Machine-learning estimates, not calculations

compound & symmetry & system & theory & remark & result \\
\hline
α-Al2O3 & - & nickel atom occupying an aluminum site paired with a tin atom occupying an aluminum site & surrogate HSE06 & shallow levels aren't counted & transition level above valence band (-3/-4) 7.9 eV \\
InGaZnO4 & P2/m & Ta on Zn's site next to Zr on Zn's site, an ordered alloy & ML-predicted HSE06 & shallow levels aren't counted & transition level above valence band (+4/+3) 2.08 eV \\
α-quartz SiO2 & - & beryllium on the silicon site paired with hafnium replacing a silicon atom & estimated HSE06 & shallow levels aren't counted & transition level for +1/0 relative to the VBM 0.06 eV \\
baddeleyite-type HfO2 & - & O-on-Hf substitution and the B_Hf substitutional defect on neighbouring sites & ML-predicted HSE06 & shallow levels aren't counted & thermodynamic -2/-3 level above the valence band 3.57 eV \\
beta-Ga2O3 & C2/m & Mn interstitial beside substitutional Al on the Ga sublattice & ML-predicted HSE06 & shallow levels aren't counted & ε(+3/+2) above the valence band maximum 1.37 eV \\
wurtzite GaN & - & nearest-neighbour pair of a single Ti atom replacing Ga and an interstitial F atom & ML-estimated HSE06 & shallow levels aren't counted & transition level above valence band (+1/0) 0.25 eV \\
wurtzite AlN & - & Ta on the Al sublattice paired with a single Al vacancy at nearest-neighbour distance & surrogate HSE06 & shallow levels aren't counted & (-1/-2) level measured from the valence band maximum 5.07 eV \\
Hf0.5Zr0.5O2 in hafnia's polar orthorhombic form, with Hf and Zr in alternate (001) planes & - & vacancy on the Hf sublattice paired with a single Re atom replacing Zr at nearest-neighbour distance & ML-predicted HSE06 & shallow levels aren't counted & -5/-6 level relative to the VBM 5.44 eV \\